amorphous (Sc2O3)0.317(Al2O3)0.309(HfO2)0.374 by ML-r2SCAN+rVV10 (remark: a learned potential made the glass) => energy of formation from the elements -3.57 eV atom⁻¹
amorphous Al56Bi38Ta6 oxide by ML-r2SCAN+rVV10 (remark: a learned potential made the glass) => energy of formation from the elements -2.49 eV atom⁻¹
amorphous (P2O5)0.549(Y2O3)0.142(SiO2)0.23(Ta2O5)0.08 by ML-r2SCAN+rVV10 (remark: a learned potential made the glass) => energy of formation from the elements -2.74 eV atom⁻¹
amorphous Fe56Zr10B34 by ML-DFT (r2SCAN) (remark: a learned potential made the glass) => energy of formation from the elements -0.10 eV atom⁻¹
amorphous Si39Te49Se12 by ML-r2SCAN+rVV10 (remark: a learned potential made the glass) => energy of formation from the elements -0.04 eV atom⁻¹
amorphous H23Zr40C33Ti4 at 2.214 g/cm³ by ML-r2SCAN+rVV10 (remark: a learned potential made the glass) => energy of formation from the elements -0.48 eV atom⁻¹
amorphous In26Sb18Te48Se8 by ML-r2SCAN+rVV10 (remark: a learned potential made the glass) => energy of formation from the elements -0.22 eV atom⁻¹
amorphous Si0.61B0.21Y0.09Al0.09O0.902N0.602 by ML-r2SCAN+rVV10 (remark: a learned potential made the glass) => energy of formation from the elements -2.16 eV atom⁻¹